Approximate values from a learned model for materials that may not exist (not first-principles results).

Q: What does ML-r2SCAN+U give for NiPO3 in P-1?
A: The hole DOS effective mass is 7.2 mₑ.

Task: estimate the ML-r2SCAN+rVV10 result for Rb4SmSbCl12 in P4/mmm.
Answer: hole DOS effective mass 5.2 mₑ

Task: estimate the ML-r2SCAN+rVV10 result for S14H10Zn2N2O9 in No. 15.
Answer: hole DOS effective mass 8.4 mₑ

Task: estimate the ML-r2SCAN+rVV10 result for Bi2S2HCl in Pmm2.
Answer: hole DOS effective mass 1.20 mₑ

Task: estimate the ML-r2SCAN meta-GGA result for SrV3SiO9 in No. 108.
Answer: hole DOS effective mass 17.6 mₑ

Q: What does ML-r2SCAN meta-GGA give for BaNbF6 in No. 2?
A: The hole DOS effective mass is 20.5 mₑ.

Q: What does ML-r2SCAN meta-GGA give for KYAs2S6 in No. 2?
A: The hole DOS effective mass is 3.08 mₑ.

Task: estimate the ML-r2SCAN+U+rVV10 result for CaMnTc2O6 in No. 137.
Answer: hole DOS effective mass 6.0 mₑ

Task: estimate the ML-r2SCAN+rVV10 result for SrSnSe2 in P4/nmm.
Answer: hole DOS effective mass 0.343 mₑ

Q: What does ML-r2SCAN meta-GGA give for Mg3ReH7 in No. 194?
A: The hole DOS effective mass is 9.0 mₑ.

Q: What does ML-r2SCAN+rVV10 give for CsBi2Br7 in No. 2?
A: The hole DOS effective mass is 5.7 mₑ.

Task: estimate the ML-r2SCAN meta-GGA result for GaGd4CuO8 in No. 65.
Answer: hole DOS effective mass 6.5 mₑ

Q: What does ML-r2SCAN meta-GGA give for Li2AgBiI6 in No. 146?
A: The hole DOS effective mass is 4.9 mₑ.

Task: estimate the ML-r2SCAN meta-GGA result for CsKCaF4 in I4mm.
Answer: hole DOS effective mass 15.7 mₑ

Task: estimate the ML-r2SCAN+rVV10 result for Mn(C4H4N2)2(YCN)2 in No. 36.
Answer: hole DOS effective mass 12.9 mₑ

Q: What does ML-r2SCAN+U give for Fe3GeSn2(PO4)6 in No. 146?
A: The hole DOS effective mass is 10.5 mₑ.